Estimates for ideal, clean interfaces

ML-estimated r²SCAN+rVV10 gives the LuS(100)/LaCuO3(01-12) interface a work per unit area to separate the interface into two free surfaces of 6.55 J/m^2.
ML-estimated r²SCAN+rVV10 gives the MgF2(100)/SnS2(0001) interface a work per unit area to separate the interface into two free surfaces of 0.21 J/m^2.
ML-estimated r²SCAN+rVV10 predicts that Fm-3m DyH2(110) on Pnma Pt2Ge3(100) has a work per unit area to separate the interface into two free surfaces of 2.12 J/m^2.
ML-estimated r²SCAN+rVV10 predicts that the Sc2C(0001)/Nb4AlC3(0001) interface has a work per unit area to separate the interface into two free surfaces of 3.37 J/m^2.
ML-estimated r²SCAN+rVV10 gives a film of Rh(111) on rutile-type TiO2(100) (remark: this method failed a lab check: a work of adhesion's change between two substrates) a reversible work per unit area to separate the interface into two free surfaces of 1.14 J/m^2.
ML-estimated r²SCAN+rVV10 gives the TiW(100) [bcc (100)]/AuI(001) interface (remark: this method failed a lab check: work of separation) a work per unit area to separate the interface into two free surfaces of 1.41 J/m^2.
ML-estimated r²SCAN+rVV10 gives the K(110)/Pd7Se2(001) interface a work per unit area to separate the interface into two free surfaces of 1.46 J/m^2.
ML-estimated r²SCAN+rVV10 predicts that Fm-3m Cu(110) on Fm-3m Ag(111) has a work per unit area to separate the interface into two free surfaces of 2.68 J/m^2.
ML-estimated r²SCAN+rVV10 predicts that the Ni(100)/AlPO4(0001) interface (remark: this method failed a lab check: work of separation) has a work per unit area to separate the interface into two free surfaces of 1.57 J/m^2.
ML-estimated r²SCAN+rVV10 predicts that the Cr3C(010)/Zr2InN(0001) interface has a work per unit area to separate the interface into two free surfaces of 4.92 J/m^2.
ML-estimated r²SCAN+rVV10 gives the TaSe3(10-1)/tetragonal ZrO2(101) interface (remark: this method failed a lab check: work of separation) a work per unit area to separate the interface into two free surfaces of 0.29 J/m^2.
ML-estimated r²SCAN+rVV10 gives the cubic La(110)/ThIr5(0001) interface a work per unit area to separate the interface into two free surfaces of 4.64 J/m^2.
ML-estimated r²SCAN+rVV10 predicts that the MgWO4(010)/trigonal GeO2(10-10) interface has a work per unit area to separate the interface into two free surfaces of 1.49 J/m^2.
ML-estimated r²SCAN+rVV10 predicts that P63mc CdBr2(0001) [4H polytype] on Fm-3m RbBr(100) has a work per unit area to separate the interface into two free surfaces of 0.19 J/m^2.
ML-estimated r²SCAN+rVV10 predicts that the RuB2(001)/Hf3Ge2(100) interface has a work per unit area to separate the interface into two free surfaces of 4.12 J/m^2.
ML-estimated r²SCAN+rVV10 predicts that the Zr5Te6(11-20)/KI(110) interface (remark: this method failed a lab check: work of separation) has a work per unit area to separate the interface into two free surfaces of 0.42 J/m^2.